an ML model of the study of a defect (r2SCAN+rVV10, against HSE06's band edges, with one trapped carrier's self-interaction removed) gives a N$_{\mathrm{O}}$ center in Sr$_5$As$_2$O$_2$ (Ima2) (remark: further charges may be stable) a defect's formation energy in mid-gap, under the growth that favours it of 0.63 eV.
ML-r2SCAN with HSE06 band edges predicts that a Ni$_{\mathrm{Al}}$ center in rock-salt AlN (in the growth regime where the defect forms most readily) (remark: further charges may be stable) has a formation energy with Fermi level in mid gap of 0.66 eV.
an ML model of the study of a defect (r2SCAN, against HSE06's band edges) gives a Nb$_{\mathrm{Mo}}$ center in ZnMo$_2$O$_7$ (P2$_1$) (remark: further charges may be stable) a defect's formation energy in mid-gap, under the growth that favours it of 2.32 eV.
ML-r2SCAN with HSE06 band edges gives an Al$_{\mathrm{In}}$ center in InAl$_3$As$_4$ (P-43m) (in the growth regime where the defect forms most readily) (remark: further charges may be stable) a formation energy with Fermi level in mid gap of -0.07 eV.
ML-r2SCAN with HSE06 band edges gives a Co$_{\mathrm{Ga}}$ center in Cu$_2$InGaO$_4$ (P-3m1) (in the growth regime where the defect forms most readily) (remark: further charges may be stable) a formation energy with Fermi level in mid gap of 0.44 eV.
ML-r2SCAN with HSE06 band edges predicts that a H$_{\mathrm{i}}$ center in Ag$_2$BaZn$_3$Ga$_2$S$_8$ (Pc) (in the growth regime where the defect forms most readily) (remark: further charges may be stable) has a formation energy with Fermi level in mid gap of 1.50 eV.
an ML model of the study of a defect (r2SCAN, against HSE06's band edges) predicts that a Na$_{\mathrm{i}}$ center in BaLaAlTiO$_6$ (P4mm) (remark: further charges may be stable) has a defect's formation energy in mid-gap, under the growth that favours it of 2.97 eV.
ML-r2SCAN with HSE06 band edges predicts that an As$_{\mathrm{Sb}}$ center in Cd$_2$Si$_2$As$_3$Sb (C2) (in the growth regime where the defect forms most readily) (remark: further charges may be stable) has a formation energy with Fermi level in mid gap of -0.10 eV.